# Estimates from a network trained on simulations for known or invented materials (not simulated directly)

Ba$_2$Ca$_4$In$_3$Ir$_9$ intermetallic [R3, no. 146] by ML-r2SCAN -> imaginary dielectric function ε$_2$ (interband only) at 2 eV 19.6
MnFeH$_{12}$Br$_4$N$_4$ [R3m, no. 160] by ML-r2SCAN+U+rVV10 shifted to the HSE06 gap -> direct absorption coefficient at 589 nm 0.0 per μm